Estimates, from a fitted model

Columns: ML-estimated Young modulus [GPa]; ML-estimated formation enthalpy [eV/atom]; ML-estimated bulk modulus [GPa]; ML-estimated Debye temperature Θ_D [K]
Ta₀.₃₃Fe₀.₄₅Ga₀.₀₀₄₄Al₀.₂₁₅₆, 280, -0.28, 206, 410
Eu₃TaO₇ [Fm-3m], 190, -3.45, 147, 380
Gd0.98Ca0.02CrO3, 250, -3.16, 201, 520
ZnBW, 320, -0.21, 223, 450
Hf14Cd4N17, 330, -1.58, 221, 440
Ti₆CuSiC₄, 290, -0.83, 178, 670
Sm₀.₃₇Sr₀.₆₃MnO₃, 220, -2.72, 163, 520
Sc₆Al₂PtO₈, 220, -3.26, 169, 560
EuHfZrTaC₄, 320, -0.79, 195, 460
MgGeAs₂, 71, -0.34, 63, 300
ZrCoAs, 240, -0.93, 166, 440
CTa₀.₁₇₂Ti₀.₃₆V₀.₂₁Zr₀.₂₅₈, 450, -0.85, 249, 700
Pt₀.₅₂Rh₀.₄₈, 290, 0.00, 277, 350
NbCr₀.₉Mo₀.₁O₄ [P4₂/mnm], 260, -2.65, 178, 600
Mo3Ni, 300, -0.02, 270, 430
Si₃Cu₂, 150, -0.02, 116, 460
Ru₀.₂Fe₀.₈P₀.₉₇, 320, -0.55, 198, 610
Al₀.₀₁Cu₂Ge₀.₉₉Se₃, 62, -0.30, 59, 250
MgNb₀.₀₈Zr₁.₉₂C, 150, -0.57, 102, 400
Yb₂Hf₂O₇, 250, -3.79, 187, 450
Eu2Si2O7, 150, -3.37, 129, 430
NbNiSb, 160, -0.36, 142, 300
TaFeRh, 260, -0.34, 240, 330
Hf₀.₄Nb₀.₆B₂, 541, -0.87, 274, 760